ML-HSE06 gives Dy$_2$Be$_2$RuO$_7$(101) surface [P-42$_1$m, #113] (from the bulk band edges) (remark: 4f levels left out) an electron affinity (EA) of 3.86 eV.
ML-r2SCAN gives Mg$_3$Te$_2$In$_9$ [Immm, #71] an imaginary part of the interband dielectric function at 0.75 eV of 70.
ML-r²SCAN + SOC gives Cs$_2$CuBr$_7$ [I4/mmm, #139] a k-linear conduction-band spin-splitting coefficient of 0.0000 eV Å.
ML-r2SCAN gives Ag$_3$VTe$_2$O$_2$ [Cmm2, #35] an intensity of the strongest infrared line of 1058 km/mol.
ML-r2SCAN gives Ba$_5$YMgAl [I4/mmm, #139] an imaginary part of the interband dielectric function at 0.5 eV of 50.
ML-r²SCAN+U shifted to the HSE06 gap gives Li4Cr2FeWO12 [C2] an estimated offset of the absorption onset above the band gap of 0.083 eV.
ML-r2SCAN gives LaMg$_2$TaAs$_3$P [Pmn2$_1$, #31] a polaronic binding energy of a conduction electron of 19 meV.
ML-r2SCAN gives PRu6Pb2O15 [P2/m] a vibrational free energy at 600 K of -45 meV atom⁻¹.
ML-r²SCAN shifted to the HSE06 gap gives KRb2CdH5 [P1] a refractive index at 589 nm of 1.74.
ML-r2SCAN predicts that CsPr(SO$_4$)$_2$ [P-1, #2] (remark: 4f levels left out) has an estimated volume deformation potential of the band gap a$_V$ of -2.04 eV.
ML-r2SCAN gives Ca$_4$SbPO [P-1, #2] a vibrational free energy at 100 K of 32.9 meV atom⁻¹.
ML-r2SCAN gives TaRh$_2$Ir [P4/mmm, #123] a cohesive energy with SOC of 6.80 eV/atom.